Estimated by a model fitted to DFT

## TaSb2(001) deposited on In6S7(100)
ML-r2SCAN+rVV10 results
remark: this method failed a lab check: work of separation
separation work: 1.9 J/m2

## Fm-3m Cu(110) on Pm-3m FeNi3(111)
ML-r2SCAN+rVV10 results
separation work: 3.4 J/m2

## Ti(0001) on B-ended ReB2(0001) (rhenium diboride structure)
ML-r2SCAN+rVV10 results
remark: this method has passed no lab check, and failed one on pairs that react
ideal work of separation (W_sep): 7.3 J/m2

## Fd-3m LaMg2(100) on P63/mmc AuSn(10-11)
ML-r2SCAN+rVV10 results
separation work: 2.8 J/m2

## Cu2SnTe3(121) deposited on SrSb2O6(10-11)
ML-r2SCAN+rVV10 results
remark: this method failed a lab check: work of separation
separation work: 0.6 J/m2

## C2/m NbTe2(20-1) on Pnma BaBr2(100)
ML-r2SCAN+rVV10 results
remark: this method failed a lab check: work of separation
separation work: 0.3 J/m2

## TiO(001) deposited on Ag3Sn(001)
ML-r2SCAN+rVV10 results
separation work: 2 J/m2

## P4/mmm NbRu(110) on P4/mmm CoPt(001)
ML-r2SCAN+rVV10 results
separation work: 5.6 J/m2

## SrSnO3(001) deposited on LaInO3(100)
ML-r2SCAN+rVV10 results
separation work: 2.8 J/m2

## TiSi2(010) [Cmcm] deposited on Ta2Ni(110)
ML-r2SCAN+rVV10 results
separation work: 4.9 J/m2

## Ni3S2(10-11) deposited on CrN(100)
ML-r2SCAN+rVV10 results
remark: this method failed a lab check: work of separation
separation work: 1.6 J/m2

## KBr(100) deposited on HfPdSn(110)
ML-r2SCAN+rVV10 results
separation work: 0.5 J/m2

## HfRu(110) deposited on Pb(100)
ML-r2SCAN+rVV10 results
separation work: 2.1 J/m2

## In(110) deposited on hexagonal GaN(0001)A
ML-r2SCAN+rVV10 results
remark: this method failed a lab check: work of separation
separation work: 2.3 J/m2

## tetragonal PbTiO3(100) deposited on CdBr2(0001)
ML-r2SCAN+rVV10 results
separation work: 0.3 J/m2

## Cmce Ga(111) on I41/amd HfSiO4(100)
ML-r2SCAN+rVV10 results
remark: this method failed a lab check: work of separation
separation work: 0.8 J/m2

## Ca(001)/ZrO2-terminated BaZrO3(001)
ML-r2SCAN+rVV10 results
remark: this method failed a lab check: a work of adhesion's change between two substrates
ideal work of separation (W_sep): 1 J/m2

## P2/c ScTaO4(110) on C2/m BaBiO3(10-1)
ML-r2SCAN+rVV10 results
separation work: 1.2 J/m2

## Cu(111) deposited on V2GaC(0001)
ML-r2SCAN+rVV10 results
separation work: 4.3 J/m2

## CdP2(100) deposited on GdAlO3(100)
ML-r2SCAN+rVV10 results
separation work: 0.9 J/m2

## Cmcm TiSi2(010) on P63/mmc Zr(10-11)
ML-r2SCAN+rVV10 results
separation work: 4.3 J/m2

## Pnma NiGe(001) on Fm-3m PrN(100)
ML-r2SCAN+rVV10 results
remark: this method failed a lab check: work of separation
separation work: 1.4 J/m2

## OsSb2(010) deposited on ScAl3C3(10-12)
ML-r2SCAN+rVV10 results
separation work: 1.8 J/m2

## Pt(111)/MoO2(−101)
ML-r2SCAN+rVV10 results
remark: this method has passed no lab check, and failed one on pairs that react
ideal work of separation (W_sep): 1.1 J/m2

## AlSb(100) deposited on SrTiN2(001)
ML-r2SCAN+rVV10 results
separation work: 0.7 J/m2

## K(110) deposited on MoSi2(001)
ML-r2SCAN+rVV10 results
separation work: 1 J/m2

## Ti(10-10) deposited on NbO(100)
ML-r2SCAN+rVV10 results
separation work: 4.4 J/m2

## ScSi(010) deposited on GaAs(110)
ML-r2SCAN+rVV10 results
remark: this method failed a lab check: work of separation
separation work: 1.5 J/m2

## Pm-3m Ti3InN(100) on Fd-3m MgAl2O4(100)
ML-r2SCAN+rVV10 results
remark: this method failed a lab check: work of separation
separation work: 2.4 J/m2

## NbIr(110) deposited on cubic TaN(100)
ML-r2SCAN+rVV10 results
separation work: 3.7 J/m2

## Fd-3m CoAl2O4(111) on C2/m NiPS3(001)
ML-r2SCAN+rVV10 results
separation work: 0.7 J/m2

## MoB2(10-14) deposited on RhTe(10-10)
ML-r2SCAN+rVV10 results
separation work: 1.7 J/m2